Approximate values from a learned model for known or invented materials (not simulated directly):

compound  space group  system  theory  remark  result
Zr3PtAl2N  Fd-3m  -  ML-DFT (r2SCAN)  -  bulk modulus 176 GPa
V4Au2O5F9  P-1  -  ML-r2SCAN+U  -  mean electron mass 5.3 m_e
Ru(0001) coating on rutile-structured TiO2(100)  -  -  ML-r2SCAN+rVV10 with HSE06 band edges  -  electron barrier 0.50 eV
barium erbium sulfide BaEr2S4  P42/mnm  -  ML-DFT (r2SCAN)  -  electronic permittivity 5.55
Fm-3m Co(100) on P21/c LaTaO4(001)  -  -  ML-r2SCAN+rVV10 with HSE06 band edges  this method failed a lab check  electron barrier 1.30 eV
yttrium rhodium arsenide YRh3As2  Pmmn  (201) slab  an ML model of the study of adsorption in HSE06+D4 (starting from r2SCAN's structures)  -  adsorption energy of O by HSE06+D4 -0.28 eV
erbium yttrium oxide ErYO3  Pnma  (100) slab  ML-DFT (r2SCAN)  -  surface energy 1.30 J/m2
TaOF3  Aem2  -  ML-r2SCAN+rVV10  without LO-TO splitting  top optical phonon 926 cm-1
amorphous Si58La42 oxide  -  -  ML-hybrid DFT (HSE06)  a learned potential made the glass  estimated gap with tail states 5.78 eV
amorphous Hf0.71Al0.17La0.12OxNy (N/(N+O) = 0.25)  -  -  ML-r2SCAN+rVV10  a learned potential made the glass  formation energy -3.13 eV/atom
interface of AlAs0.625Sb0.375 with Zn0.375Mg0.625Te (substrate: InP(110))  -  -  ML-HSE06 + SOC  this method failed a lab check  electron barrier from the first layer into the second 0.16 eV
interface of Cd0.9375Mg0.0625Te with In0.6875Al0.3125As0.6875Sb0.3125 (substrate: In0.375Al0.625Sb(001))  -  -  ML-HSE06 + SOC  this method failed a lab check  hole barrier from the first layer into the second -0.33 eV